These calculated values have been blurred a little, so none is exact.

We report the approximate DFT (r2SCAN) upper limit of the migration energy for three-dimensional diffusion for migration of the La_Ga–V_Ga pair in wurtzite GaN (3- charge state) as about 3.17 eV.
For a system consisting of Al migration by the interstitial mechanism in TiO2 (P42/mnm, rutile, charge +3), the approximate DFT (r2SCAN) upper limit of the migration energy for three-dimensional diffusion is about 1.3 eV.
For a system consisting of migration of the Cl_O–V_O pair in β-Ga2O3 (3+ charge state) (remark: The guest and the vacancy have formal charges of one sign, so they may repel, and be kept together only by the definition), the approximate DFT (r2SCAN) upper limit of the migration energy for three-dimensional diffusion is about 3.11 eV.
The approximate DFT (r2SCAN) number for the activation barrier for migration along the (0 0 1) plane (upper bound) of Fe diffusing interstitially in ordered crystalline InGaZnO4 (3+ charge state, unpaired electrons: 5) is 1.92 eV.
Modelling migration of the F_N–V_N pair in orthorhombic Si2N2O (3+ charge state) (remark: r2SCAN's barrier changed by -0.31 eV from the smaller supercell to the larger, so it may not be converged in the cell's size; The guest and the vacancy have formal charges of one sign, so they may repel, and be kept together only by the definition; At the highest saddle the closed shell isn't the lowest electronic state) with approximate DFT (r2SCAN), one finds that the upper limit of the migration energy for three-dimensional diffusion is 6.9 eV.
Going by approximate DFT (r2SCAN), the upper limit of the migration energy for three-dimensional diffusion for migration of the Ge_Ni–V_Ni pair in orthorhombic NiSi should be 2.7 eV.
The entry for Ta migration by the vacancy mechanism in HfO2 (P21/c, monoclinic, on Hf's site, paired with a vacancy of Hf, charge -3) records the approximate DFT (r2SCAN) upper limit of the migration energy for three-dimensional diffusion as 4.18 eV.
According to approximate DFT (r2SCAN), the activation barrier for migration along the (0 1 0) plane (upper bound) for Ti diffusing interstitially in ordered ferroelectric HfZrO4 (4+ charge state) (remark: The lowest form's or the saddle's largest moves, in the smaller cell and then in HSE06, add up to over 0.8 Å, so HSE06's value is less sure) equals 3.0 eV.
For a system consisting of Ta diffusing interstitially in θ-Al2O3 (2+ charge state, unpaired electrons: 1), the approximate DFT (r2SCAN) upper limit of the migration energy for three-dimensional diffusion is 2.87 eV.
Next is Sc migration by the vacancy mechanism in YOF (R-3m, rhombohedral, on Y's site, paired with a vacancy of Y, charge -3), where approximate DFT (r2SCAN) puts the upper limit of the migration energy for three-dimensional diffusion at 3.8 eV.
Evaluating the upper limit of the migration energy for three-dimensional diffusion for migration of the C_O–V_O pair in β-Ga2O3 (neutral charge state) with approximate DFT (r2SCAN) gives 3.22 eV.
For C diffusing interstitially in hcp Ru, the upper limit of the migration energy for three-dimensional diffusion at the approximate DFT (r2SCAN) level of theory is about 1.36 eV.
[approximate DFT (r2SCAN)] The upper limit of the migration energy for three-dimensional diffusion for Ge migration by the interstitial mechanism in La2O3 (P-3m1, hexagonal, charge +4) (remark: The lowest form's or the saddle's largest moves, in the smaller cell and then in HSE06, add up to over 0.8 Å, so HSE06's value is less sure) is 2.94 eV.
Here the activation barrier for migration along the (0 1 0) plane (upper bound) for migration of the Al_Hf–V_Hf pair in polar orthorhombic HfO2 (5- charge state) (remark: The guest and the vacancy have formal charges of one sign, so they may repel, and be kept together only by the definition) is given by approximate DFT (r2SCAN) as about 2.35 eV.
The approximate DFT (r2SCAN) data give the activation barrier for migration along the (2 0 -1) plane (upper bound) for Ni diffusing interstitially in θ-Al2O3 (neutral charge state) as 2.36 eV.
Note that the approximate DFT (r2SCAN) upper limit of the migration energy for three-dimensional diffusion for Ru diffusing interstitially in corundum Al2O3 (1+ charge state, unpaired electrons: 1) is about 2.52 eV.
